Calculated results with some random noise added

crystal  space group  system  method  remark  result
monoclinic HfO2  P21/c  complex of Ca at a Hf site and substitutional Ca on the Hf sublattice  approximate HSE06  -  binding energy evaluated at the conduction band's bottom -0.8 eV
HfZrO4  Pc  one La atom in place of a host Hf atom and Ta on the Hf sublattice side by side, an ordered alloy  approximate HSE06  some electrons of La_Hf–Ta_Hf(-5) may be the host's own; La_Hf–Ta_Hf(-5) may not be converged; some electrons of Ta_Hf(-4) may be the host's own  complex binding energy for total charge -5 -0.4 eV